Surrogate-model predictions

Ta on Hf's site next to interstitial Cr in monoclinic HfO2 in P21/c was studied in surrogate HSE06, where its binding energy (positive if they attract) (Ta_Hf(-1) + Cr_i(-1) → Ta_Hf–Cr_i(-2)) equals 0.4 eV.